{"compound": "MoF4VO2(WO4)·3H2O", "space_group": "P2_1", "method": "ML-r2SCAN+rVV10", "modulus of rigidity [GPa]": 21.5}
{"compound": "LaSr2PO6", "space_group": "Pnma", "method": "ML-r²SCAN", "modulus of rigidity [GPa]": 54}